# Estimates from a network trained on simulations (not calculations)

ML-r2SCAN+rVV10 predicts that TlRuO3 (thallium ruthenium oxide) (space group Pm-3m, no. 221) has a predicted energy gap of 0.00 eV. ML-r2SCAN+rVV10 predicts that the (131) surface of Sr6AsFe2Te3 (space group C2/m) has a surface energy per unit area of 0.53 J/m².